# Predictions of a model fitted to DFT for real and hypothetical materials

With ML-r²SCAN with HSE06 band edges, we obtain for H_{i} in GaCdPS [R3m, No. 160] (at the allowed chemical potentials that minimize its formation energy) (remark: further charges may be stable) a formation energy with Fermi level in mid gap of 1.5 eV.

With an ML model of the study of a defect (r²SCAN, against HSE06's band edges), we obtain for Zr_{Dy} in Dy7YbSe4O8 [P1, No. 1] (remark: further charges may be stable) a defect's formation energy in mid-gap, under the growth that favours it of -0.3 eV.

With ML-r²SCAN with HSE06 band edges, we obtain for Te_{i} in CrTe7O16 [P1, No. 1] (at the allowed chemical potentials that minimize its formation energy) (remark: further charges may be stable) a formation energy with Fermi level in mid gap of 2.8 eV.

Calculations on vanadium replacing Na in KNa3O2 [Ibam, No. 72] (at the allowed chemical potentials that minimize its formation energy) with ML-r²SCAN with HSE06 band edges (remark: further charges may be stable) yield a formation energy with Fermi level in mid gap of 3.2 eV.

Calculations on Sr_{Mg} in Mg3Ba2F10 [C2/m, No. 12] (at the allowed chemical potentials that minimize its formation energy) with ML-r²SCAN with HSE06 band edges (remark: further charges may be stable) yield a formation energy with Fermi level in mid gap of 1.3 eV.

With ML-r²SCAN with HSE06 band edges, we obtain for As vacancy in NaGeAs [Cmc21] (in the growth that favours it most) (remark: further charges may be stable) a formation energy with Fermi level in mid gap of 1.4 eV.

With ML-r²SCAN with HSE06 band edges, we obtain for In vacancy in In7GeIrO8 [F-43m] (in the growth that favours it most) (remark: further charges may be stable) a formation energy with Fermi level in mid gap of 3.7 eV.

With ML-r²SCAN with HSE06 band edges, we obtain for In on Mg's site in MgS [R3m] (in the growth that favours it most) (remark: further charges may be stable) a formation energy with Fermi level in mid gap of 0.1 eV.

With ML-r²SCAN with HSE06 band edges, we obtain for V_{O} in ZrO2 [Fm-3m, No. 225] (at the allowed chemical potentials that minimize its formation energy) (remark: further charges may be stable) a formation energy with Fermi level in mid gap of -1.8 eV.

Calculations on Se_{Mg} in Mg4Se3S [Pmn2_1, No. 31] (at the allowed chemical potentials that minimize its formation energy) with ML-r²SCAN+rVV10 with HSE06 band edges (remark: further charges may be stable) yield a formation energy with Fermi level in mid gap of 1.9 eV.

Calculations on Se_{Cd} in Cd2HgSe3 [Cc, No. 9] (at the allowed chemical potentials that minimize its formation energy) with ML-r²SCAN+rVV10 with HSE06 band edges (remark: further charges may be stable) yield a formation energy with Fermi level in mid gap of 1.5 eV.

With ML-r²SCAN with HSE06 band edges, we obtain for N_{O} in Rb4BiScI10O30 [C2, No. 5] (at the allowed chemical potentials that minimize its formation energy) (remark: further charges may be stable) a formation energy with Fermi level in mid gap of 4.1 eV.